Estimates, from a fitted model

compound | ML-estimated band gap [eV]
Pnma GdSc0.48Y0.52Te3 | 0.38
ZnAl$_{2}$Sc$_{2}$Se$_{7}$ | 1.97
P4/mmm RbMn4P3 | 0.90
Ga$_{2}$Sr$_{3}$P$_{4}$ | 1.61
F | 6.13
Ta$_{0.9}$Nb$_{0.1}$CuO$_{3}$ | 2.12
I213 Cd3Te2Br2 | 2.43
Co$_{4}$Na$_{2}$B$_{4}$O$_{11}$ | 3.42